Estimates from a network trained on simulations for materials that may not exist (not simulated directly).

Compound	Space group	Case	Method	Remark	Result
Cu3(AsO4)2 (copper(II) arsenate)	P21/c	T/K = 300	ML-r2SCAN	-	isotopically pure lattice thermal conductivity 5.7 W/(m K)
AsBiSe4	P21/c	interstitial As	ML-r2SCAN with HSE06 band edges	further charges may be stable	transition level above valence band (0/-1) 1.13 eV
Nb5Sb2Zn	I4/mcm	-	ML-r2SCAN	-	estimated band gap 0.00 eV
Cu2ZnSnS4	I-42m	In on Sn's site	ML-HSE06	further charges may be stable	transition level above valence band (+1/0) 0.01 eV
AgLaPSe2Y(001)	Cmcm	from the bulk band edges	ML-r2SCAN+rVV10	-	ionization energy 4.87 eV
Mn2Ga5 on Cd2SeTe(110)	-	-	ML-r2SCAN	-	interface energy 1.18 J/m²
Pm-3m LaZn(110) on Pnma Na2S5(011), fit 2	-	-	ML-r2SCAN+rVV10 with HSE06 band edges	this method failed a lab check	electron barrier 1.09 eV
VN/Ge (110) stack	-	-	ML-r2SCAN with HSE06 band edges	this method failed a lab check	electron barrier 0.72 eV
Sn (100)–ML BiOI interface	-	-	ML-r2SCAN+rVV10 with HSE06 band edges	this method failed a lab check	electron barrier -0.34 eV
ordered Mg0.25Cd0.75Te	P-43m	substitutional Lu impurity at the Cd site	ML-r2SCAN+rVV10 with HSE06 band edges	further charges may be stable	transition level above valence band (+1/0) 1.99 eV
ordered Mg0.75Zn0.25O	Pmmm	-	ML-r2SCAN	-	static permittivity 12.2
AlBi2O7Sb	P2/m	neutral vacancy on the O sublattice, at the O-rich extreme	ML-r2SCAN	-	defect formation energy 3.05 eV